Rough figures, taken from calculations and perturbed at random

According to approximate DFT-HSE06, the Ta-Si pair (Ta_{Hf}–Si_{Hf}) in o-HfO2 (Pca21, no. 29) (remark: some electrons of Si_Hf–Ta_Hf(-4) may be the host's own; the host may rearrange around Si_Hf–Ta_Hf(-4)) has a transition level above valence band (-2/-4) of 5.77 eV.